{"formula": "Al₂InSc₇", "sg": "I4/mmm, no. 139", "case": "(114) slab", "xc": "ML-r2SCAN+rVV10", "work function Φ [eV]": 3.80}
{"formula": "O₃SrTh", "sg": "Pnma, no. 62", "case": "F(O)", "xc": "ML-HSE06", "remark": "further charges may be stable", "charge-state transition level (+/0) referenced to the VBM [eV]": 5.45}
{"formula": "RbHg2AlSe4", "sg": "I222", "xc": "ML-r2SCAN", "bulk modulus [GPa]": 18.3}
{"formula": "glassy Ge-Te-S (38 at.% Te and 14 at.% S, balance Ge)", "xc": "ML-r2SCAN with HSE06's shift", "remark": "a learned potential made the glass; this method failed a lab check", "estimated Tauc band gap [eV]": 0.43}
{"formula": "melt-quenched amorphous W-Ta (23 at.% Ta, balance W)", "xc": "ML-r2SCAN", "remark": "a learned potential made the glass; the modulus is about 15% above a fully relaxed glass's", "Young's modulus of elasticity [GPa]": 210}
{"formula": "monolayer WSi2N4 on Pt(111)", "xc": "ML-r2SCAN+rVV10", "unrelaxed work of separation W_sep [J m-2]": 0.56}
{"formula": "Si0.9375Ge0.0625/Si0.09375Ge0.84375Sn0.0625 on Ge(110)", "xc": "ML-HSE06+SOC", "remark": "this method failed a lab check", "ΔE_c (Si₀.₀₉₃₇₅Ge₀.₈₄₃₇₅Sn₀.₀₆₂₅ relative to Si₀.₉₃₇₅Ge₀.₀₆₂₅) [eV]": 0.39}
{"formula": "GeO2", "sg": "P42/mnm", "case": "Sb on Ge's site, in the growth that favours it most", "xc": "ML-r2SCAN with HSE06 band edges", "remark": "further charges may be stable", "formation energy with the Fermi level at midgap [eV]": -0.24}
{"formula": "KN₃O₈", "sg": "P2₁/m, no. 11", "case": "(001) slab", "xc": "ML-r2SCAN+rVV10", "ionisation energy [eV]": 7.69}
{"formula": "Ga₂Te₃", "sg": "Cc, no. 9", "case": "F(Te)", "xc": "ML-r2SCAN+rVV10 with HSE06 band edges", "remark": "further charges may be stable", "charge-state transition level (+/0) referenced to the VBM [eV]": 0.65}
{"formula": "In₀.₉₃₇₅Ga₀.₀₆₂₅Sb/Cd₀.₆₈₇₅Mg₀.₃₁₂₅Te heterojunction on InSb(110)", "xc": "ML-HSE06+SOC", "remark": "this method failed a lab check", "ΔE_v (In₀.₉₃₇₅Ga₀.₀₆₂₅Sb relative to Cd₀.₆₈₇₅Mg₀.₃₁₂₅Te) [eV]": 0.94}
{"formula": "HfO₂ with a Mg₃Y metal gate", "xc": "ML-r2SCAN", "remark": "a learned potential made the glass", "unrelaxed work of separation [J m-2]": 2.32}
{"formula": "TiAl(101) on a Ta₂O₅(100) substrate", "xc": "ML-r2SCAN+rVV10 with HSE06 band edges", "n-type Schottky barrier height [eV]": 0.71}
{"formula": "amorphous SiO2/HfO2 with an oxide layer of 75% Sn and 25% B", "xc": "ML-r2SCAN", "remark": "a learned potential made the glass; this method failed a lab check; the HfO2 is largely crystalline", "V_th shift [V]": -0.041}
{"formula": "CdCu₂Se₂SiTe₂", "sg": "Fmm2, no. 42", "case": "In(Cd)", "xc": "ML-DD-RSH-CAM", "remark": "further charges may be stable", "charge-state transition level (+/0) referenced to the VBM [eV]": 1.19}
{"formula": "Ba₃Ca₄Hf₈O₂₄Sr", "sg": "R-3, no. 148", "xc": "ML-r2SCAN, quasi-harmonic to first order", "r²SCAN orientation-averaged coefficient of linear thermal expansion at 300 K [ppm/K]": 8.2}
{"formula": "β-Al1.25Ga0.75O3/β-Al0.25In0.25Ga1.5O3 on β-AlGaO3(010)", "xc": "an ML model of a dielectric-dependent hybrid+SOC", "remark": "this method failed a lab check", "ΔE_v (β-Al₁.₂₅Ga₀.₇₅O₃ relative to β-Al₀.₂₅In₀.₂₅Ga₁.₅O₃) [eV]": -0.13}
{"formula": "P₂Ra₄S", "sg": "Pnma, no. 62", "case": "(100) slab", "xc": "ML-r2SCAN+rVV10", "surface formation energy [J m-2]": 0.50}
{"formula": "Dy3ZnGaSe7", "sg": "P63", "xc": "ML-r2SCAN+rVV10", "valence-band hole effective mass [m_0]": 0.77}
{"formula": "NaVSiO5", "sg": "C2/c", "case": "(001) surface", "xc": "ML-RPBE", "ΔE_ads(OOH) at the RPBE level [eV]": 4.50}
{"formula": "C₃SbSc₂SnZr₂", "sg": "P3m1, no. 156", "xc": "ML-r2SCAN", "estimated bandgap energy [eV]": 0.00}
{"formula": "AlAs₄GaSiZn", "sg": "P-42₁m, no. 113", "xc": "ML-HSE06", "estimated bandgap energy [eV]": 1.65}
{"formula": "K4Y3ScSe8", "sg": "P-1", "case": "(-111) surface, from the bulk band edges", "xc": "ML-r2SCAN+rVV10", "ionisation energy [eV]": 4.82}
{"formula": "Br₂₆H₆Rb₃SiU₃", "sg": "P1, no. 1", "xc": "ML-r2SCAN+rVV10", "effective mass of electrons [m_0]": 29}